Sr3ZrTa3N8 (R-3m) by ML-DFT-r2SCAN => ε2 at 1.25 eV excluding the intraband (Drude) term 0.64
Ca3Rh2Sr9 (P63/m) by ML-DFT-r2SCAN => ε2 at 1.25 eV excluding the intraband (Drude) term 16.9
SrCu6Au2 (Pmmm) by ML-r2SCAN+rVV10 => ε2 at 1.25 eV excluding the intraband (Drude) term 19.3
Sr3Fe2In3 (C2/m) by ML-DFT-r2SCAN => ε2 at 1.25 eV excluding the intraband (Drude) term 22.7
Sc12Al3V4FeIr2Pt2 (P4mm) by ML-DFT-r2SCAN => ε2 at 1.25 eV excluding the intraband (Drude) term 28.1
Pt5Si2 (C2/c) by ML-DFT-r2SCAN => ε2 at 1.25 eV excluding the intraband (Drude) term 33.1
ordered Hf1.5Ti1.5Co4Si4 (Amm2) by ML-DFT-r2SCAN => ε2 at 1.25 eV excluding the intraband (Drude) term 29.2
BaY3Ni4Ge5 (Cmmm) by ML-DFT-r2SCAN => ε2 at 1.25 eV excluding the intraband (Drude) term 20.9
W3NbO (Pm-3m) by ML-DFT-r2SCAN => ε2 at 1.25 eV excluding the intraband (Drude) term 36.0
Pr3FePd (Fmmm) by ML-DFT-r2SCAN => ε2 at 1.25 eV excluding the intraband (Drude) term 33.6
Sc8MgHf2 (Pm) by ML-DFT-r2SCAN => ε2 at 1.25 eV excluding the intraband (Drude) term 29.4
Sb2GePo (I-42d) by ML-r2SCAN+rVV10 => ε2 at 1.25 eV excluding the intraband (Drude) term 31.1
Mg3CuIn (C2/m) by ML-DFT-r2SCAN => ε2 at 1.25 eV excluding the intraband (Drude) term 34.1
Y3BiSe2 (P-3m1) by ML-r2SCAN+rVV10 => ε2 at 1.25 eV excluding the intraband (Drude) term 9.7
YRu2Al (Cmcm) by ML-DFT-r2SCAN => ε2 at 1.25 eV excluding the intraband (Drude) term 34.7
Si8Ga (Fmmm) by ML-DFT-r2SCAN => ε2 at 1.25 eV excluding the intraband (Drude) term 4.79
BaRhPd2Ga4 (R-3m) by ML-DFT-r2SCAN => ε2 at 1.25 eV excluding the intraband (Drude) term 20.9
NbMo2 (I4/mmm) by ML-DFT-r2SCAN => ε2 at 1.25 eV excluding the intraband (Drude) term 36.4
Co4Ni2Cu (R-3m) by ML-DFT-r2SCAN => ε2 at 1.25 eV excluding the intraband (Drude) term 28.4
La5Au2Sn (I4/mcm) by ML-DFT-r2SCAN => ε2 at 1.25 eV excluding the intraband (Drude) term 30.4
Ti10SiP6 (P-31m) by ML-DFT-r2SCAN => ε2 at 1.25 eV excluding the intraband (Drude) term 33.9
Ba2AgAu6 (C2/m) by ML-DFT-r2SCAN => ε2 at 1.25 eV excluding the intraband (Drude) term 23.1
Ba3In2Sb4 (C2/m) by ML-r2SCAN+rVV10 => ε2 at 1.25 eV excluding the intraband (Drude) term 7.5
Sr2Nb3Te (R-3m) by ML-DFT-r2SCAN => ε2 at 1.25 eV excluding the intraband (Drude) term 24.7